Learned estimates of DFT results for materials that may not exist (not calculations):

ML-DFT-r2SCAN run on rhombohedral Am₃Na₅Rb₂O₁₁ in R3̄m (remark: without LO-TO splitting) finished: top zone-centre optical mode = 632 cm⁻¹
ML-PBEsol+U run on Cu2Sn3S8 in C2/m (remark: without LO-TO splitting) finished: top zone-centre optical mode = 348 cm⁻¹
ML-DFT-r2SCAN run on cubic Ge₇RuF₃₂ in I4̄3m (remark: without LO-TO splitting) finished: top zone-centre optical mode = 804 cm⁻¹
ML-r²SCAN+rVV10 run on tetragonal ordered Hg₀.₅Zn₀.₅Te in I4/mcm (remark: without LO-TO splitting) finished: top zone-centre optical mode = 187 cm⁻¹